Formula & Space group & Functional & Resistivity times mean free path [×10⁻¹⁶ Ω m²] \\
\hline
EuLa$_{2}$Pt$_{2}$ & P4/mbm & ML-r²SCAN & 21.7 \\